At the ML-DFT-r2SCAN level, a SiIr gate on a-SiO2 (remark: a learned potential made the glass; this method failed a lab check) shows an EWF of 4.40 eV.
At the ML-r²SCAN with HSE06 band edges level, Mg on Y's site in Ba2Y2O5 (C2/m) (remark: further charges may be stable) shows a (0/1+) charge transition level above the VBM of 0.75 eV.
At the ML-r²SCAN+rVV10 with HSE06 band edges level, Pnma Mg2SiO4(101) on Pn-3m Cu2O(111), fit 2 shows a valence band offset of Mg2SiO4 with respect to Cu2O of -2.48 eV.
According to ML-r²SCAN+rVV10 with HSE06 band edges, Pt5Se4 (001) on top of Zn2PN3 (100) (remark: this method failed a lab check) has an n-type Schottky barrier of 2.90 eV.
At the ML-r²SCAN+rVV10 level, Mg3GeS4 (No. 121) (at 300 kelvin) shows an isotopically pure κ_ph of 5.0 W m-1 K-1.
At the ML-r²SCAN+U level, the V_O⁰ defect in W2Cr3Mn3O16 (No. 1) (O-rich) shows an E_form of 2.48 eV.
At the ML-DFT-r2SCAN level, Ba2CaScN3 (Cmc21) (remark: without LO-TO splitting) shows a top zone-centre optical mode of 582 1/cm.
According to ML-DFT-r2SCAN, a dilute Sn solute in W (Im-3m) has a heat of solution with respect to the pure elemental solute of 1.84 eV.
At the ML-DFT-r2SCAN level, CaAl2Se2S2 (Cccm) shows an estimated VBM–CBM gap of 3.70 eV.
According to ML-r²SCAN+rVV10 with HSE06 band edges, the SrZnO2 (001)/RbDyO2 (0001) interface (remark: 4f levels left out) has a valence band offset of SrZnO2 with respect to RbDyO2 of -3.05 eV.
According to ML-DFT-r2SCAN, a largely disordered Tl3Ba gate on a-Al2O3 (remark: a learned potential made the glass) has a work of adhesion W_ad for rigid separation of 1.32 J/m².
At the ML-r²SCAN+U level, NaMgO(PO4) (Pnma) shows a m_e* of 2.54 m₀.
According to ML-DFT-r2SCAN, ZrRh2Sb (No. 194) has a plasma energy of 3.84 eV.
At the ML-PBEsol + SOC level, IrCuAl2 (Fm-3m) shows a room-temperature resistivity of 12.3 μΩ-cm.
At the ML-DFT-r2SCAN level, Ag3Mg2CaPo (No. 8) shows a room-temperature resistivity of 23.7 μΩ-cm.
At the ML-RPBE level, the SrHZn2Ge(103) surface (No. 107) shows a ΔE_OH* (RPBE) of -0.96 eV.
At the ML-DFT-r2SCAN level, Ni4Te2Si7 (No. 12) shows an estimated VBM–CBM gap of 0.00 eV.
At the ML-DFT-r2SCAN level, magnesium dichromate (No. 4) shows a hole mass of 14.8 m₀.
According to ML-r²SCAN+rVV10, C24H14F12N4O8Rh2 (No. 2) has an estimated VBM–CBM gap of 1.95 eV.
At the ML-r²SCAN+rVV10 level, amorphous Ge58N27Zr15 oxide (remark: a learned potential made the glass) shows a ρ of 3.91 g/cc.
According to ML-r²SCAN+rVV10, N2H8K10LiZn6RhF28 (No. 1) has an E_form of -2.39 eV/atom.
At the ML-r²SCAN+rVV10 with HSE06 band edges level, the YI3 (0001)/cubic GaN (110) interface shows a valence band offset of YI3 with respect to GaN of -0.54 eV.
According to ML-DFT-r2SCAN, the V_Se⁰ defect in GaSc6As2Se3 (No. 12) (Se-rich) has an E_form of 4.60 eV.
According to ML-DFT-r2SCAN, VPuO5 (No. 15) has an electronic contribution to the dielectric constant of 4.94.
According to ML-DFT-r2SCAN, Sc at infinite dilution in iron (No. 225) has a heat of solution with respect to the pure elemental solute of 0.65 eV.
According to ML-r²SCAN+rVV10 with HSE06 band edges, PrPt2 (100) on top of Ba2OTe (001) (remark: this method failed a lab check; 4f levels left out) has an n-type Schottky barrier of 0.40 eV.
According to ML-DFT-r2SCAN, the (100) surface of Ta4RuC4 (I4/m) has a surface formation energy of 2.34 J/m².
At the ML-r²SCAN+rVV10 level, the interchange of one Sb atom and one Zr atom in AlZr5Sb3 (No. 193) (charge: 0) shows a formation energy of a close antisite pair of 3.68 eV.
At the ML-DFT-HSE06 level, C10H5BrO3 (P-1) shows an estimated VBM–CBM gap of 3.05 eV.
According to ML-r²SCAN+rVV10, Bi3Sb2AsO9 (No. 198) has an estimated VBM–CBM gap of 3.24 eV.
According to ML-DFT-r2SCAN, PaZr8Hf7C8SeS7 (No. 31) has a bulk modulus B of 171 GPa.
At the ML-r²SCAN+rVV10 level, melt-quenched amorphous 56.2Sc2O3–43.8SiO2 (mol%) (remark: a learned potential made the glass) shows a Young's modulus of 114 GPa.